# Output of a DFT surrogate for real and hypothetical materials

[ML-r2SCAN shifted to the HSE06 gap] Cs4LaNb2VO11 [P4/mmm]: refractive index at 589 nm = 2.05
[ML-r2SCAN+U] Zr2GeO6 [I41/amd]: density = 5.49 g/cm³